# Output of a DFT surrogate

AsNiPdZn (#47) by ML-r2SCAN meta-GGA -> rigidity modulus 32.0 GPa
Pt5Ga3/InGaP2(110) contact by ML-r2SCAN meta-GGA -> γ_int 0.44 J/m²
HLi4Mo5O16Sb3 (#14) by ML-r2SCAN+U -> incompressibility 66 GPa
Ca(001) on Ti-ended Ti2AlC(0001) (211 MAX structure) by ML-r2SCAN+rVV10 (remark: this method failed a lab check) -> ideal work of separation 1.96 J/m²
Al15AuLi16Se24Te8 (#1) by ML-r2SCAN meta-GGA -> enthalpy of formation -1.08 eV/atom
C13H7ClF3NO2Se (#2) by ML-r2SCAN+rVV10 -> effective hole mass 7.4 m0
Sn13Te10S3 (R3) by ML-r2SCAN+rVV10 -> effective hole mass 0.212 m0
Ti solute in Ru at 550 K by ML-r2SCAN meta-GGA -> ΔG_seg (bulk → GB) -0.28 eV
SrMg3TiSbN3 (R-3m), at 300 K by ML-r2SCAN meta-GGA -> lattice thermal conductivity κ_pure of isotopically pure material 6.3 W/(m K)
In0.1875Al0.8125Sb/Al0.625Ga0.375As0.0625Sb0.9375 heterojunction, coherently strained to (001)-oriented GaSb by ML-HSE06 + SOC (remark: this method failed a lab check) -> ΔE_v (In0.1875Al0.8125Sb relative to Al0.625Ga0.375As0.0625Sb0.9375) 0.02 eV
CaMnN2NiO8 (#205) by ML-HSE06 hybrid DFT -> estimated energy band gap 4.08 eV
AsCs4H3O7Zn (#14) by ML-r2SCAN+rVV10 -> effective mass of electrons 0.47 m0
non-crystalline Ge24Sb18Se23S35 by ML-r2SCAN+rVV10 (remark: a learned potential made the glass) -> energy of formation ΔE_f -0.20 eV/atom
zirconium(0001) deposited on scandium diboride (0001) by ML-r2SCAN+rVV10 (remark: this method failed a lab check) -> ideal work of separation 6.62 J/m²
Ga4Ge5Pd9 (#166), (10-11) slab by ML-r2SCAN meta-GGA -> workfunction 4.59 eV
platinum(111) on a strontium indate (100) substrate by ML-r2SCAN+rVV10 with HSE06 band edges (remark: this method failed a lab check) -> n-SBH 1.22 eV